A fitted model's guesses for real and hypothetical materials (not first-principles results).

Calculations on tetragonal La3Cd3P3S2O (No. 129) with ML-HSE06 yield a high-frequency relative permittivity of 8.4.
Calculations on cubic LiAc2MnO6 (No. 225) with ML-r2SCAN+U yield a plasma energy ħω_p of 1.58 eV.
Calculations on amorphous Ge21S55Te24 with an ML model of a learned potential yield a density (d) of 3.38 g/cm³.
Calculations on the (114) surface of LaPd2Ag (I4/mmm) with ML-r²SCAN yield a surface formation energy of 0.93 J/m².
With ML-r²SCAN, we obtain for tetragonal CoNiRhPt (No. 119) a plasma energy ħω_p of 6.00 eV.
With ML-r2SCAN+rVV10, we obtain for orthorhombic VSeCl (001) (No. 59) an ionisation energy of 6.08 eV.
With ML-r²SCAN, we obtain for monoclinic NbMoBN (10-2) (No. 11) a surface formation energy of 2.32 J/m².
Calculations on rhombohedral TiMo3C4 (10-14) (No. 160) with ML-r²SCAN yield a workfunction of 4.12 eV.